Machine-learning estimates, not calculations

Calculations on Fm-3m Co(111) on R-3m KErTe2(0001) with ML-estimated r2SCAN+rVV10 (remark: this method failed a lab check: work of separation) yield an interface separation energy of 0.37 J m-2.